Surrogate-model predictions

| Formula | Method | Remark | Work per unit area to separate the interface into two free surfaces [J/m²] |
|---|---|---|---|
| film of hexagonal Sc₅Ge₃(101̄0) on cubic HfN(100) | surrogate r²SCAN+rVV10 | - | 2.3 |
| film of orthorhombic Ru₅Si₃(010) on tetragonal RbAlF₄(100) | surrogate r²SCAN+rVV10 | this method failed a lab check: work of separation | 0.5 |